Estimates for ideal, clean interfaces

Q: What does ML-predicted r2SCAN+rVV10 give for tetragonal PbClF(001) on orthorhombic CsPbBr₃(010)?
A: The work of separation is 0.33 J/m2.

Task: estimate the ML-predicted r2SCAN+rVV10 result for cubic Fe(100) on orthorhombic NbB(010).
Answer: work of separation 4.2 J/m2

Q: What does ML-predicted r2SCAN+rVV10 give for marcasite-type NiSb₂(010) on hexagonal ScB₂(112̄0)?
A: The work of separation is 2.05 J/m2.

Task: estimate the ML-predicted r2SCAN+rVV10 result for Pnma Ru2Si(010) on Fm-3m KCl(100) (remark: this method failed a lab check: work of separation).
Answer: work of separation 0.49 J/m2

Task: estimate the ML-predicted r2SCAN+rVV10 result for hexagonal La(0001) on β-Mn-type Mo₃Al₂C(110).
Answer: work of separation 3.21 J/m2

Task: estimate the ML-predicted r2SCAN+rVV10 result for Im-3m Ta(110) on Pbcm PbO(100) (remark: this method failed a lab check: work of separation).
Answer: work of separation 0.84 J/m2

Q: What does ML-predicted r2SCAN+rVV10 give for cubic Laves phase ScNi₂(111) on hexagonal Tc(101̄1)?
A: The work of separation is 4.76 J/m2.

Q: What does ML-predicted r2SCAN+rVV10 give for hexagonal Nb₃S₄(101̄0) on cubic antiperovskite Ca₃PN(110) (remark: this method failed a lab check: work of separation)?
A: The work of separation is 2.09 J/m2.

Task: estimate the ML-predicted r2SCAN+rVV10 result for NaTl-type LiGa(100) on cubic TiN(100).
Answer: work of separation 1.55 J/m2

Q: What does ML-predicted r2SCAN+rVV10 give for P213 CoSi(100) on Fm-3m MnO(100) (remark: this method failed a lab check: work of separation)?
A: The work of separation is 1.88 J/m2.

Q: What does ML-predicted r2SCAN+rVV10 give for orthorhombic Cu₃Ge(100) on tetragonal MoSi₂(101)?
A: The work of separation is 2.74 J/m2.

Q: What does ML-predicted r2SCAN+rVV10 give for hexagonal MnTe(0001) on orthorhombic LaOS(110)?
A: The work of separation is 0.6 J/m2.

Task: estimate the ML-predicted r2SCAN+rVV10 result for orthorhombic Cu₃Ge(001) on TiSi2-type RuAl₂(101) (remark: this method failed a lab check: work of separation).
Answer: work of separation 3.03 J/m2

Q: What does ML-predicted r2SCAN+rVV10 give for cubic TiIr₃(100) on tetragonal TaMoN(001)?
A: The work of separation is 3.22 J/m2.

Q: What does ML-predicted r2SCAN+rVV10 give for Cu(001) on LiGaO2(100) (β-NaFeO2 structure) (remark: this method failed a lab check: a work of adhesion's change between two substrates)?
A: The work of separation is 1.76 J/m2.

Task: estimate the ML-predicted r2SCAN+rVV10 result for Pm-3m TiRu(100) on Pnma BaCu2S2(001) (remark: this method failed a lab check: work of separation).
Answer: work of separation 3.23 J/m2